Rough figures, taken from calculations and perturbed at random

A pair made of C substituting for O and Ca substituting for Ga in β-gallium sesquioxide (C2/m) was studied in approximate HSE06 (remark: the host may rearrange around C_O–Ca_Ga(+3); C_O–Ca_Ga(+3) may not be converged; the host may rearrange around C_O–Ca_Ga(+1)), where its (+1/+3) level's depth below the conduction band minimum equals 1.29 eV.